Values estimated by a neural network for real and hypothetical materials.

ML-r2SCAN run on CaNaF3 [I4/mmm] finished: hole mass = 4.2 m_e
ML-r2SCAN+rVV10 run on Rb2TeBr4Cl2 [R-3] finished: hole mass = 1.73 m_e
ML-r2SCAN+rVV10 run on Cs2DyYTe2S2 [P21] finished: hole mass = 0.65 m_e
ML-r2SCAN+rVV10 run on ZnBe2Se3 [R3] finished: hole mass = 0.68 m_e
ML-r2SCAN run on ZnSbF₅ [C2/c, No. 15] finished: hole mass = 2.61 m_e
ML-r2SCAN+U+rVV10 run on HMn₅O₁₂ [C2/m, No. 12] finished: hole mass = 5.8 m_e
ML-r2SCAN+rVV10 run on CsFr₂TlCl₆ (cesium francium thallium chloride) [Cm, No. 8] finished: hole mass = 4.4 m_e
ML-r2SCAN+rVV10 run on K₃TaPoSe₃ [R3m, No. 160] finished: hole mass = 1.54 m_e
ML-r2SCAN run on Ti₃TeP₆Pb₃S₅O₃₃ [R3, No. 146] finished: hole mass = 13.2 m_e
ML-r2SCAN+rVV10 run on RbLaSiSe₄ [P2₁, No. 4] finished: hole mass = 1.02 m_e
ML-r2SCAN run on Al₂Mo₂O₉ (aluminum molybdenum oxide) [P2₁/c, No. 14] finished: hole mass = 6.9 m_e
ML-r2SCAN+U+rVV10 run on CsMn2H4Cl3 [Pnma] finished: hole mass = 9.2 m_e